Learned estimates of DFT results for known or invented materials (not first-principles results)

When a bilayer of TaTe₂Cl₂ is calculated with ML-r²SCAN+rVV10 (remark: this method failed a lab check), the work of separation W_sep is 0.25 J/m2.
When a bilayer of Nb₂GeTe₄ is calculated with ML-r²SCAN+rVV10 (remark: this method failed a lab check), the work of separation W_sep is 0.33 J/m2.